Learned estimates of DFT results for known or invented materials:

ML-r²SCAN run on orthorhombic CrGe₃ [Pmma] finished: solar absorptance of an opaque sample = 46.9 %
ML-r²SCAN run on monoclinic Nb₂PdS₅ [C2/m] finished: solar absorptance of an opaque sample = 64.0 %
ML-r2SCAN+rVV10 run on trigonal Hg₄TeSeO₂ [P3m1] finished: solar absorptance of an opaque sample = 71.4 %
ML-r²SCAN run on orthorhombic Ca₂O₃Al₂ [Cmcm] finished: solar absorptance of an opaque sample = 65.8 %
ML-r²SCAN run on monoclinic Mg₃Ag₂Au₂ [C2/m] finished: solar absorptance of an opaque sample = 17.9 %
ML-r²SCAN run on tetragonal ScPd₂In₄ [P4/mmm] finished: solar absorptance of an opaque sample = 40.9 %
ML-r²SCAN run on orthorhombic Pt₂GaGe [Pmmn] finished: solar absorptance of an opaque sample = 34.1 %
ML-r²SCAN run on Ni3GeB [C2/m] finished: solar absorptance of an opaque sample = 42.9 %
ML-r²SCAN run on hexagonal Ta₆CoAl₂ [P6̄2m] finished: solar absorptance of an opaque sample = 42.4 %
ML-r²SCAN run on orthorhombic Al₄InGaAg₈P [Cmme] finished: solar absorptance of an opaque sample = 28.7 %
ML-r²SCAN run on ScCr2S4 [C2/m] finished: solar absorptance of an opaque sample = 71.2 %
ML-r²SCAN run on orthorhombic In₁₄Ni₃Sb₇Rh₁₄ [Pmn2₁] finished: solar absorptance of an opaque sample = 44.5 %
ML-r²SCAN run on Hf2Sn3Al [Pmm2] finished: solar absorptance of an opaque sample = 43.7 %
ML-r2SCAN+rVV10 run on monoclinic Eu₈Sb₄BrCl₃ [P2₁/m] finished: solar absorptance of an opaque sample = 73.8 %
ML-r²SCAN run on orthorhombic Sr₂PdSe [Amm2] finished: solar absorptance of an opaque sample = 66.2 %
ML-r²SCAN run on triclinic La₆CuNi₁₂Ag₈Pt₂ [P1̄] finished: solar absorptance of an opaque sample = 39.9 %
ML-r²SCAN run on cubic Mn₂N₃ [I4̄3d] finished: solar absorptance of an opaque sample = 48.2 %
ML-r²SCAN run on orthorhombic Zr₅Ge₂Sb₂ [Cmce] finished: solar absorptance of an opaque sample = 48.3 %
ML-r²SCAN run on tetragonal Sc₂SbAg₈ [P4/mmm] finished: solar absorptance of an opaque sample = 39.5 %
ML-r²SCAN run on PrSc2Zn6 [P6/mmm] finished: solar absorptance of an opaque sample = 39.5 %
ML-r²SCAN run on cubic LaIrFe₄ [F4̄3m] finished: solar absorptance of an opaque sample = 40.1 %
ML-r²SCAN run on Ta2ZnC [R-3m] finished: solar absorptance of an opaque sample = 44.0 %
ML-r²SCAN run on tetragonal Ba₈Zn₅Ga₂FeCuNi [P4mm] finished: solar absorptance of an opaque sample = 42.5 %
ML-r²SCAN run on monoclinic Rh₆Zn₅Al [Cm] finished: solar absorptance of an opaque sample = 36.1 %